Estimates for ideal, clean interfaces

Formula & Functional & Remark & W_sep [J/m2] \\
\hline
tetragonal Ti₅Se₄(110)/trigonal Co₂AlSi₂(112̄0) junction & surrogate r2SCAN+rVV10 & - & 1.5 \\
cubic YRh₂(110)/cubic Ag(100) junction & surrogate r2SCAN+rVV10 & - & 2.47 \\
tetragonal YSi₂(103)/GaSe(0001) (P6̄m2) junction & surrogate r2SCAN+rVV10 & this method failed a lab check: work of separation & 0.37 \\
P6/mmm ScB2(10-11) on Cmcm Zr3AlN(021) & surrogate r2SCAN+rVV10 & - & 3.62 \\